Compound  Space group  Theory  Estimated gap slope with log volume [eV]
ZrV2O6  I4/mmm, #139  ML-r²SCAN+U  1.27